Estimates, from a fitted model

Columns: ML-estimated Poisson's ratio; ML-estimated volume modulus [GPa]
NbFeBi4O10 (niobium iron bismuth oxide) 0.26 78
cubic Yb4Ge3 (ytterbium germanide) (I-43d, cubic) 0.25 64
Rb3ZnCr15S25 (rubidium zinc chromium sulfide) 0.26 72
O0.1S0.9 0.28 10
cubic Ti2V8Sn9O (titanium vanadium tin oxide) (Fm-3m, cubic) 0.24 120
Er0.5Lu0.5Si1.67 (erbium lutetium silicide) 0.24 100
Co2B0.9Si0.1 0.30 240
ReNdV (Im-3m) 0.34 110
Ti3Si0.23Ge0.77C2 0.20 180
K2SiN2 0.30 56
TmSbO4 0.30 170
CuGa0.8In0.2Se2 (copper gallium indium selenide) 0.31 64
H1.8Ga0.2 0.26 3.6
Pt0.03Zr0.97C0.94 (platinum zirconium carbide) 0.19 230
Ba0.92Ni4Bi5.85Ge6.15 (barium nickel bismuth germanide) 0.29 77
Mg3Ti3Nb2N2 0.25 130